lithium yttrium nitride (Li6Y3N5) (room temperature) — ML-estimated minimum direct gap: 4.6 eV
Room-temperature ML-estimated direct energy gap of CdSi2S5: 4.1 eV
yeah LiGeP has an ML-estimated direct gap of 1.61 eV